Machine-learning estimates, not calculations

ML-HSE06 run on 4H-SiC in P63mc, B occupying one C site immediately neighbouring the S_Si substitutional defect (remark: shallow levels aren't counted) finished: transition level above valence band (0/-1) = 2.91 eV
estimated HSE06 run on monoclinic HfO2, nearest-neighbour configuration of one Mg atom in place of a host Hf atom and the Be-on-Hf substitution finished: charge-neutral pair binding energy = 1.46 eV
ML-estimated HSE06 run on corundum (Al2O3), Li substituting for Al next to interstitial Co (remark: shallow levels aren't counted) finished: transition level for +2/+1 relative to the VBM = 0.59 eV
surrogate hybrid DFT (HSE06) run on wurtzite GaN in P63mc, interstitial Cl next to interstitial vanadium (V, which isn't a vacancy) finished: binding energy (positive if they attract) (Cl_i(+1) + vanadium_i(+1) → Cl_i–vanadium_i(+2)) = 0.86 eV